Machine-learning estimates for real and hypothetical materials (not first-principles results):

Compound  Functional  Interface energy [J/m²]
CoGa$_3$/Si(110)  ML-r²SCAN  0.8
Zr$_3$Cu$_4$Si$_2$/ZnSe(110)  ML-r²SCAN  0.3
CoSi2 on c-BN(110)  ML-r²SCAN  3.9
Hf$_3$Rh$_5$/c-BN(001)  ML-r²SCAN  3.7
NbRh$_3$/Cd$_2$SeTe(110)  ML-r²SCAN  1.1
NbPt$_2$/Ga$_2$AsSb(001)  ML-r²SCAN  0.8
Ag on GaN(000-1)  ML-r²SCAN  1.7
Nb$_5$Si$_3$/InGaP$_2$(001)  ML-r²SCAN  0.6
Pt$_2$Ge/AlP(110)  ML-r²SCAN  0.2
TiPt$_3$/ZnS(001)  ML-r²SCAN  1.2
HfGe2 on Si(001), with segregated Bi  ML-r²SCAN  1.0
VRh/Si(111), with H segregated at the interface  ML-r²SCAN  -0.7
Zr$_2$Cu/ZnS(001)  ML-r²SCAN  -0.9
Pt$_7$Cu/In$_2$AsP(001)  ML-r²SCAN  -0.2
TaRu/6H-SiC(0001)  ML-r²SCAN  1.2
Er$_3$Si$_5$/3C-SiC(100)  ML-r²SCAN  1.7
Sc$_3$CoC$_4$/Ge(100)  ML-r²SCAN  0.1
YGa$_6$/InGaP$_2$(110)  ML-r²SCAN  0.1
RhGe/GaP(100)  ML-r²SCAN  1.0
ZrN on CdS(10-10)  ML-r²SCAN  0.6
Ti$_5$Sn$_3$/β-Ga$_2$O$_3$(100)  ML-r²SCAN  -2.4
MoNi$_3$/Si(111)  ML-r²SCAN  -0.5
Sc$_2$Pt/Ge(110)  ML-r²SCAN  -0.3
TaPd3 on InP(001)  ML-r²SCAN  0.4